Estimates from a network trained on simulations for known or invented materials (not first-principles results):

β-AlGa0.75In0.25O3/β-In0.5Al0.5GaO3 interface on a (001) β-Al0.25Ga1.75O3 substrate by an ML model of a dielectric-dependent hybrid + SOC (remark: this method failed a lab check) => conduction band offset (β-Al0.5In0.5GaO3 relative to β-AlIn0.25Ga0.75O3) -0.6 eV